{"compound": "BaGeO3(001) grown on InP(110)", "method": "ML-r2SCAN+rVV10 with HSE06 band edges", "VBM of BaGeO3 relative to InP [eV]": -2.67}
{"compound": "GaSb(110) grown on Cu2CdSiTe4(110)", "method": "ML-r2SCAN+rVV10 with HSE06 band edges", "VBM of GaSb relative to Cu2CdSiTe4 [eV]": 0.57}
{"compound": "Ba2TiO4(001) grown on GeS(100)", "method": "ML-r2SCAN+rVV10 with HSE06 band edges", "VBM of Ba2TiO4 relative to GeS [eV]": -1.85}
{"compound": "GeSb2Te4(0001) grown on SrWO4(001)", "method": "ML-r2SCAN+rVV10 with HSE06 band edges", "VBM of GeSb2Te4 relative to SrWO4 [eV]": 3.65}
{"compound": "WO3(001) grown on cubic SrZrO3(100)", "method": "ML-r2SCAN+rVV10 with HSE06 band edges", "VBM of WO3 relative to SrZrO3 [eV]": -1.47}
{"compound": "LiZnN(100) grown on MgAl2O4(110)", "method": "ML-r2SCAN+rVV10 with HSE06 band edges", "VBM of LiZnN relative to MgAl2O4 [eV]": 3.50}
{"compound": "TlInS2(0001) grown on monoclinic BiVO4(010)", "method": "ML-r2SCAN+rVV10 with HSE06 band edges", "VBM of TlInS2 relative to BiVO4 [eV]": 2.93}
{"compound": "Fm-3m LiI(111) on P-3m1 Ac2O3(0001)", "method": "ML-r2SCAN+rVV10 with HSE06 band edges", "VBM of LiI relative to Ac2O3 [eV]": 0.37}